Learned estimates of DFT results for known or invented materials (not first-principles results):

When Sr2ScGaO5 (Cmc2_1, No. 36) (at 300 K) is calculated with ML-r2SCAN, the κ_lat without phonon-isotope scattering is 5.1 W m⁻¹ K⁻¹. When Li3ZrTl9Cr3F25 (P-3m1) (at 300 K) is calculated with ML-r2SCAN, the κ_lat without phonon-isotope scattering is 0.59 W m⁻¹ K⁻¹. When Y2FeGaO6 (P-62m, No. 189) (temperature: 300) is calculated with ML-r2SCAN, the isotopically pure average lattice thermal conductivity at room temperature (r2SCAN, BTE) is 7.8 W m⁻¹ K⁻¹. When YBi3Ta12O36 (Cm, No. 8) (at 300 K) is calculated with ML-r2SCAN, the κ_lat without phonon-isotope scattering is 1.69 W m⁻¹ K⁻¹. We ran ML-r²SCAN+rVV10 on BaCuP (P-6m2, No. 187) (temperature: 300) and found that its isotopically pure average lattice thermal conductivity at room temperature (r2SCAN, BTE) is 5.0 W m⁻¹ K⁻¹. We ran ML-r2SCAN on Zn3Ga3NbPd2O14 (P321, No. 150) and found that its isotopically pure average lattice thermal conductivity at room temperature (r2SCAN, BTE) is 6.0 W m⁻¹ K⁻¹. We ran ML-r²SCAN+rVV10 on InBrCl2 (Fddd, No. 70) (temperature: 300) and found that its isotopically pure average lattice thermal conductivity at room temperature (r2SCAN, BTE) is 1.46 W m⁻¹ K⁻¹. We ran ML-r2SCAN on PtBa(SeO3)2 (C2/m, No. 12) (at 300 K) and found that its κ_lat without phonon-isotope scattering is 2.11 W m⁻¹ K⁻¹. When BrP (Imma, No. 74) (at 300 K) is calculated with ML-r2SCAN, the κ_lat without phonon-isotope scattering is 1.60 W m⁻¹ K⁻¹. When BaO (P63mc) is calculated with ML-r2SCAN, the isotopically pure average lattice thermal conductivity at room temperature (r2SCAN, BTE) is 9.6 W m⁻¹ K⁻¹. When RbAlF4 (P-62m, No. 189) is calculated with ML-r2SCAN, the isotopically pure average lattice thermal conductivity at room temperature (r2SCAN, BTE) is 2.43 W m⁻¹ K⁻¹. We ran ML-r²SCAN+rVV10 on Sr2MgAs2 (Cmc2_1, No. 36) (at 300 K) and found that its κ_lat without phonon-isotope scattering is 2.86 W m⁻¹ K⁻¹. When Na2MgHfS4 (P2/m, No. 10) (at 300 K) is calculated with ML-r2SCAN, the κ_lat without phonon-isotope scattering is 2.88 W m⁻¹ K⁻¹. When CaSc2UCr2F16 (P1, No. 1) (at 300 K) is calculated with ML-r²SCAN+U, the κ_lat without phonon-isotope scattering is 1.44 W m⁻¹ K⁻¹. We ran ML-r2SCAN on K2Ru4O9 (P2_1, No. 4) (at 300 K) and found that its κ_lat without phonon-isotope scattering is 2.87 W m⁻¹ K⁻¹. We ran ML-r²SCAN+U on MgVTi2O6 (P-1, No. 2) (at 300 K) and found that its κ_lat without phonon-isotope scattering is 11.4 W m⁻¹ K⁻¹.